Approximate values: calculated results with some random noise added.

The predicted pair binding energy (> 0 is attractive) for neutral pair from neutral constituents for the B_Ga-Mn_Ga associate in gallium nitride (GaN), using approximate HSE06, is 0.26 eV.
With approximate HSE06, the (0/2-) transition level above the valence band for the Ca_Zr-Sr_Zr associate in baddeleyite (zirconia) (remark: the host may rearrange around Ca_Zr–Sr_Zr(0); the host may rearrange around Ca_Zr–Sr_Zr(-2)) is 1.32 eV.
Using approximate HSE06+SOC, we find that the valence band offset (In0.625Ga0.375As relative to In0.8125Ga0.1875As0.4375P0.5625) for the interface of InxGa1−xAs (x = 0.625) with In0.8125Ga0.1875As0.4375P0.5625, pseudomorphic on InP(001) is 0.26 eV.
Applied to the N_S-Ta_W associate in tungstenite (tungsten disulfide) (P63/mmc, no. 194), approximate HSE06 gives the pair binding energy (> 0 is attractive) for neutral pair from neutral constituents as 0.35 eV.
Applied to Si in place of Al or In at the interface of In0.5Al0.5As on InP(001) (0.72×10¹⁴ per cm²), approximate r2SCAN gives the energy to transfer the dopant from the InP interior to the interface as about 0.0 eV.
For a cubic CuAu3 (111)/hexagonal Pt2B (0001) junction, approximate r2SCAN+rVV10 gives the work of interfacial separation as 3.4 J/m2.
